Surrogate-model predictions

LaSb (100) (Fm-3m)/Au (111) (Fm-3m) interface | estimated r2SCAN+rVV10 | work of separation 1.56 J/m^2
TiIr3 (110) (Pm-3m)/PbTe (100) (Fm-3m) interface | estimated r2SCAN+rVV10 (remark: this method failed a lab check: work of separation) | work of separation 2.53 J/m^2